Machine-learning estimates for possibly hypothetical materials (not simulated directly):

ML-HSE06+SOC run on InSb/Hg0.1875Zn0.8125Se interface, (110) orientation, at the in-plane lattice constant of Si (remark: this method failed a lab check) finished: electron barrier from the first layer into the second = 0.48 eV
ML-HSE06+SOC run on AlAs0.4375P0.5625/AlAs0.625P0.375 interface, (110) orientation, at the in-plane lattice constant of AlAs (remark: this method failed a lab check) finished: electron barrier from the first layer into the second = 0.07 eV
ML-HSE06+SOC run on Si/GaAs0.4375Sb0.5625 on GaSb(001) (remark: this method failed a lab check) finished: electron barrier from the first layer into the second = 0.57 eV
ML-HSE06+SOC run on ZnS0.5Te0.5/ZnS0.125Se0.875 on AlAs(110) (remark: this method failed a lab check) finished: electron barrier from the first layer into the second = -0.39 eV
ML-HSE06+SOC run on Si/Si0.40625Ge0.59375 interface, (001) orientation, at the in-plane lattice constant of GaAs (remark: this method failed a lab check) finished: electron barrier from the first layer into the second = 0.52 eV
ML-HSE06+SOC run on Si0.53125Ge0.46875/Si0.5Ge0.5 on Ge(110) (remark: this method failed a lab check) finished: electron barrier from the first layer into the second = 0.02 eV
ML-HSE06+SOC run on In0.0625Al0.9375As/In0.625Al0.375As0.4375P0.5625 on InP(001) (remark: this method failed a lab check) finished: electron barrier from the first layer into the second = -0.08 eV
ML-HSE06+SOC run on InP/Zn0.125Mg0.875S interface, (110) orientation, at the in-plane lattice constant of Si0.75Ge0.25 (remark: this method failed a lab check) finished: electron barrier from the first layer into the second = 0.71 eV